Neural-network predictions for real and hypothetical materials:

formula  symmetry  theory  remark  estimated energy band gap [eV]
VTaTe3  P21/m, No. 11  ML-HSE06  -  0.00
C15H21Cl3  R3, No. 146  ML-HSE06  -  5.52
AlLuLi2O4  I-42m, No. 121  ML-HSE06  -  6.21
Cs3AlTi2O7  I213  ML-HSE06  -  5.87
Rh12Ir18Zn5Sc10Mg15  Pm, No. 6  ML-HSE06  -  0.00
MoTiPdO6  C2/c, No. 15  ML-evGW0  -  1.57
TaFrTeO6  P312, No. 149  ML-HSE06  -  3.81
TlSbSe2  P1, No. 1  ML-HSE06  -  1.13
Ga3Sm3RaRb3H23  Cm, No. 8  ML-HSE06  4f levels left out  3.82
Ag3As2O7  P-4m2, No. 115  ML-HSE06  -  0.27
Al3YSe6  P21, No. 4  ML-DD-RSH-CAM with spin-orbit coupling  -  3.56
BaSbF7  P-1, No. 2  ML-HSE06  -  6.30
BaCa2Mg6O12  P1  ML-HSE06  -  4.87
Ga4GeP2S  I-42m, No. 121  ML-HSE06  -  1.91
Co3Ca2SrF13  P-31m, No. 162  ML-HSE06  -  2.92
LaYO3  Cm  ML-HSE06  -  5.13
Sr2BO8H4P  I-4, No. 82  ML-HSE06  -  7.28
GaIn2Mg3As3Se3  Pmn21, No. 31  ML-HSE06  -  1.52
In2BaO4  Pnma, No. 62  ML-HSE06  -  3.33
SbP3S6  P-1, No. 2  ML-HSE06+D3  -  2.69
K2TcN  Immm  ML-HSE06  -  0.00
MoSbS4  P1  ML-HSE06  -  0.95
Y3ScK4Te8  R-3m, No. 166  ML-HSE06  -  1.81
Sn2Rb2S5  C2/c, No. 15  ML-HSE06  -  2.58
Al3HoCl12  P3112, No. 151  ML-HSE06  4f levels left out  5.91
Hf4MgLa8O20  Pm, No. 6  ML-HSE06  -  1.59
K2PdCl6 (potassium hexachloropalladate(IV))  Fm-3m, No. 225  ML-HSE06  -  2.21
LiMg2OsH7  P63/mmc  ML-HSE06  -  4.62
AuFe3S2  I4132, No. 214  ML-HSE06  -  0.00
ThMgP2  P63/mmc, No. 194  ML-DD-RSH-CAM with spin-orbit coupling  -  0.98
CsAlBr4  Pnma  ML-HSE06  -  5.66
CaZrN2  P43212  ML-HSE06  -  2.30